Machine-learning estimates, not calculations

I-42d CuBS<sub>2</sub> (101) with a Fm-3m LaTe (100) overlayer; ML-estimated r²SCAN+rVV10 (remark: this method failed a lab check: work of separation); work of separation: 1.3 J/m²
Pm-3m Ni<sub>3</sub>Ge (110) with a Fm-3m Co<sub>2</sub>FeAl (110) overlayer; ML-estimated r²SCAN+rVV10; work of separation: 4.3 J/m²
Im-3m Ta (110) with a Cmcm Zr<sub>3</sub>AlN (010) overlayer; ML-estimated r²SCAN+rVV10; work of separation: 4.3 J/m²
P4<sub>2</sub>/mnm MgF<sub>2</sub> (110) with a P6<sub>3</sub>/mmc MnBi (10-10) overlayer; ML-estimated r²SCAN+rVV10 (remark: this method failed a lab check: work of separation); work of separation: 0.3 J/m²
P63/mmc Hf(10-10) on F-43m CdS(110); ML-estimated r²SCAN+rVV10 (remark: this method failed a lab check: work of separation); work of separation: 2.4 J/m²
P-31m SrSb<sub>2</sub>O<sub>6</sub> (11-20) with a P6/mmm La<sub>10</sub>Si<sub>8</sub>O<sub>3</sub> (10-10) overlayer; ML-estimated r²SCAN+rVV10 (remark: this method failed a lab check: work of separation); work of separation: 2.8 J/m²
Fd-3m YRh<sub>2</sub> (110) with a P6<sub>3</sub>/mmc V<sub>2</sub>GaC (0001) overlayer; ML-estimated r²SCAN+rVV10; work of separation: 4.6 J/m²
Cmc2<sub>1</sub> Bi<sub>2</sub>SiO<sub>5</sub> (100) with a Pnma Ru<sub>2</sub>Si (001) overlayer; ML-estimated r²SCAN+rVV10 (remark: this method failed a lab check: work of separation); work of separation: 2.2 J/m²
P63mc CdS(10-10) on P4/nmm PbClF(001); ML-estimated r²SCAN+rVV10; work of separation: 0.3 J/m²
I4mm BaSrTi<sub>2</sub>O<sub>6</sub> (110) [perovskite (100)] with an I-42d ZnSnP<sub>2</sub> (100) overlayer; ML-estimated r²SCAN+rVV10; work of separation: 0.6 J/m²
I4/mmm TaNi<sub>2</sub> (112) with a Pm-3m HoHg (110) overlayer; ML-estimated r²SCAN+rVV10; work of separation: 3.1 J/m²
Pnma NiSi (001) with a Fm-3m LaTe (100) overlayer; ML-estimated r²SCAN+rVV10; work of separation: 1.7 J/m²
F-43m ZnTe (110) with an Ia-3 Y<sub>2</sub>O<sub>3</sub> (110) overlayer; ML-estimated r²SCAN+rVV10; work of separation: 0.6 J/m²
Pnma ZrGe (010) with a Fm-3m Th (111) overlayer; ML-estimated r²SCAN+rVV10; work of separation: 2.6 J/m²
I4/mcm Zr<sub>2</sub>Si (101) with a P-6m2 NbN (10-12) overlayer; ML-estimated r²SCAN+rVV10; work of separation: 4 J/m²
Pnma YAlO<sub>3</sub> (001) with a P4<sub>2</sub>/n Nb<sub>3</sub>Si (110) overlayer; ML-estimated r²SCAN+rVV10 (remark: this method failed a lab check: work of separation); work of separation: 2.1 J/m²
R-3 BaSnF6(11-20) on I4/mmm SrO2(001); ML-estimated r²SCAN+rVV10; work of separation: 0.5 J/m²
Fm-3m Pt(100) on Pm-3m LaPb3(110); ML-estimated r²SCAN+rVV10; work of separation: 3.4 J/m²
Fm-3m NaBr (110) with a Fm-3m ZrO<sub>2</sub> (110) overlayer; ML-estimated r²SCAN+rVV10; work of separation: 0.5 J/m²
Pm-3n Nb3Au(100) on R-3c Ga2O3(01-12); ML-estimated r²SCAN+rVV10 (remark: this method failed a lab check: work of separation); work of separation: 3.1 J/m²
AgMg (110)/LaInO<sub>3</sub> (010) (orthorhombic perovskite structure); ML-estimated r²SCAN+rVV10 (remark: this method failed a lab check: a work of adhesion's change between two substrates); work of separation: 2.6 J/m²
Pm-3m MgAu (111) with an I4/mmm WSi<sub>2</sub> (001) overlayer; ML-estimated r²SCAN+rVV10; work of separation: 2.3 J/m²
R-3m CaCN<sub>2</sub> (01-12) with a Fm-3m LaMg<sub>3</sub> (110) overlayer; ML-estimated r²SCAN+rVV10 (remark: this method failed a lab check: work of separation); work of separation: 0.7 J/m²
Fm-3m NaH (100) with a Fddd TiSi<sub>2</sub> (010) overlayer; ML-estimated r²SCAN+rVV10 (remark: this method failed a lab check: work of separation); work of separation: 0.7 J/m²
Pnma Sr<sub>3</sub>GeO (010) with a Cmcm YSi (001) overlayer; ML-estimated r²SCAN+rVV10 (remark: this method failed a lab check: work of separation); work of separation: 1.2 J/m²
I4/mcm CoSn<sub>2</sub> (100) with a Fm-3m NiSi<sub>2</sub> (110) overlayer; ML-estimated r²SCAN+rVV10; work of separation: 1.3 J/m²
P6<sub>3</sub>/mmc Nd (0001) with a P6<sub>3</sub>/mcm Ti<sub>5</sub>Si<sub>3</sub> (0001) overlayer; ML-estimated r²SCAN+rVV10; work of separation: 2.7 J/m²
I4<sub>1</sub>md TaP (001) with a Fm-3m Cu (110) overlayer; ML-estimated r²SCAN+rVV10; work of separation: 4 J/m²
Pnma SnSe (100) with a C2/m BiSe<sub>2</sub> (10-1) overlayer; ML-estimated r²SCAN+rVV10; work of separation: 0.4 J/m²
P4/mmm CuAu (110) with a Pm-3m Pd<sub>3</sub>Sn (100) overlayer; ML-estimated r²SCAN+rVV10; work of separation: 3.2 J/m²
P-1 HfZrO<sub>4</sub> (101) [baddeleyite (-101)] with a Cmcm InPO<sub>4</sub> (010) overlayer; ML-estimated r²SCAN+rVV10; work of separation: 2 J/m²
F-43m CuI (100) with a F-43m NbRuSb (100) overlayer; ML-estimated r²SCAN+rVV10; work of separation: 1.2 J/m²